Learned estimates of DFT results for materials that may not exist (not calculations):

VPtB$_3$(041) slab in Cmcm, orthorhombic by ML-GGA-PBEsol -> surface energy 1.52 J/m^2
MnNiO$_3$(101) slab in Pnma, orthorhombic by ML-r²SCAN+U -> surface energy 1.41 J/m^2
HfZnSi$_2$(100) slab in P4/nmm, tetragonal by ML-r²SCAN -> surface energy 1.71 J/m^2
YHfCd$_2$(010) slab in Cmcm, orthorhombic by ML-r²SCAN -> surface energy 1.02 J/m^2